## YCu5 on diamond(001)
ML-r2SCAN meta-GGA results
specific interfacial energy: 3.44 J m⁻²

## La/β-Ga2O3(-201)
ML-r2SCAN meta-GGA results
specific interfacial energy: -6.52 J m⁻²

## VGe2 on ZnO(000-1)
ML-r2SCAN meta-GGA results
specific interfacial energy: 0.92 J m⁻²

## TiCo3/SiGe(110)
ML-r2SCAN meta-GGA results
specific interfacial energy: 0.63 J m⁻²

## TiSb2/InP(110)
ML-r2SCAN meta-GGA results
specific interfacial energy: 0.80 J m⁻²

## TiAl/Si(001), with interfacial N
ML-r2SCAN meta-GGA results
specific interfacial energy: 0.08 J m⁻²

## Ag3In/6H-SiC(000-1)
ML-r2SCAN meta-GGA results
specific interfacial energy: 1.83 J m⁻²

## Mo2N/GaSb(110)
ML-r2SCAN meta-GGA results
specific interfacial energy: 1.03 J m⁻²

## Hf2Ni on AlGaN2(10-10)
ML-r2SCAN meta-GGA results
specific interfacial energy: -0.94 J m⁻²

## ZrOs on α-Ga2O3(0001)
ML-r2SCAN meta-GGA results
specific interfacial energy: -0.69 J m⁻²

## Fe3Ga/AlN(000-1)
ML-r2SCAN meta-GGA results
specific interfacial energy: 3.13 J m⁻²

## TiN/InAlAs2(001)
ML-r2SCAN meta-GGA results
specific interfacial energy: 1.63 J m⁻²